{"compound": "YbFe₆Ir₄RuPt₃", "space_group": "Pnma", "method": "ML-r2SCAN", "resistivity scaling figure of merit ρλ for the best axis [×10⁻¹⁶ Ω m²]": 17.1}
{"compound": "Sm2YFe17C4", "space_group": "Imm2", "method": "ML-r2SCAN", "resistivity scaling figure of merit ρλ for the best axis [×10⁻¹⁶ Ω m²]": 25.9}
{"compound": "La3Na4P4", "space_group": "Immm", "method": "ML-r2SCAN", "resistivity scaling figure of merit ρλ for the best axis [×10⁻¹⁶ Ω m²]": 31.0}
{"compound": "Nb₄InC₂Se", "space_group": "P-6m2", "method": "ML-r2SCAN", "resistivity scaling figure of merit ρλ for the best axis [×10⁻¹⁶ Ω m²]": 11.4}
{"compound": "Cr₈Co", "space_group": "I4/mmm", "method": "ML-r2SCAN", "resistivity scaling figure of merit ρλ for the best axis [×10⁻¹⁶ Ω m²]": 23.5}
{"compound": "Ca₃AlGa", "space_group": "Cmcm", "method": "ML-r2SCAN", "resistivity scaling figure of merit ρλ for the best axis [×10⁻¹⁶ Ω m²]": 16.2}
{"compound": "ordered Ba₀.₆Sr₀.₄", "space_group": "Cmcm", "method": "ML-r2SCAN", "resistivity scaling figure of merit ρλ for the best axis [×10⁻¹⁶ Ω m²]": 56.1}
{"compound": "Mn₂Nb₃Fe₄Co₃Ir₁₈", "space_group": "P-6m2", "method": "ML-r2SCAN", "resistivity scaling figure of merit ρλ for the best axis [×10⁻¹⁶ Ω m²]": 13.3}